# Approximate values from a learned model for known or invented materials (not simulated directly)

ML-r²SCAN with spin–orbit coupling gives ZnH13C8Br10NO2 (C2) an energy separation of the spin-split conduction bands of 0.7 meV.